Formula & Theory & Remark & Electron barrier height [eV] \\
\hline
Hf (0001)/ML α-In2Se3 (octahedral In down) & ML-r²SCAN+rVV10 with HSE06 band edges & this method failed a lab check & 0.40 \\
TaC (100)/ML ZrNCl & ML-r²SCAN+rVV10 with HSE06 band edges & this method failed a lab check & 0.03 \\
Ta (111)/ML WS2 & ML-r²SCAN+rVV10 with HSE06 band edges & this method failed a lab check & 0.62 \\
monolayer SnSe2 on Ag(110) & ML-r²SCAN+rVV10 with HSE06 band edges & this method failed a lab check & 0.02 \\
monolayer TiS3 on In(101) & ML-r²SCAN+rVV10 with HSE06 band edges & this method failed a lab check & 0.18 \\
RhTe2/ML PdS2 & ML-r²SCAN+rVV10 with HSE06 band edges & this method failed a lab check & 0.96 \\
Mg (10-10)/ML HfSe2 & ML-r²SCAN+rVV10 with HSE06 band edges & this method failed a lab check & 0.16 \\
monolayer Bi2Te3 on Td-WTe2 & ML-r²SCAN+rVV10 with HSE06 band edges & this method failed a lab check & -0.25 \\